Machine-learning estimates, not calculations

Compound, Symmetry, Case, Theory, Remark, Result
2H-WS2, P63/mmc, B_W substitutional defect and In substituting for W side by side, estimated HSE06, shallow levels aren't counted, E_C − ε(-3/-4) 0.02 eV
3C-SiC, F-43m, one Li atom in an interstitial position directly beside the H interstitial, estimated HSE06, shallow levels aren't counted, +2/0 level below the conduction band minimum 1.04 eV
monoclinic HfO2, P21/c, nearest-neighbour pair of Li on the Hf sublattice and N at an interstitial site, ML-HSE06, shallow levels aren't counted, E_C − ε(+2/0) 4.53 eV